Cr(110)/ZnTiO3(0001) (ilmenite type) interface; ML-r2SCAN+rVV10 with HSE06 band edges; electron Schottky barrier: 1.0 eV
largely disordered Ti3Ir on amorphous HfO2 with 2 O/nm² between them; ML-DFT (r2SCAN) (remark: a learned potential made the glass; this method failed a lab check); effective work function (EWF): 3.7 eV